Estimates, from a fitted model

Columns: ML-estimated band gap energy [eV]; ML-estimated shear modulus μ [GPa]; ML-estimated Debye temperature [K]
Ca3P3IO10 6.06 35.7 440
CuCSNI0.03Cl0.01 3.85 15.1 260
K2Cd3(SeO3)4 4.72 17.5 260
Nd3Tl2BiSb2S11 1.49 21.5 210
K0.99Cs0.01I 6.06 5.8 130
LuBr3 (lutetium tribromide) 5.25 9.2 140
KYO2 6.05 55 460
Yb2Cu2Si2Mo2O15 3.19 45.6 410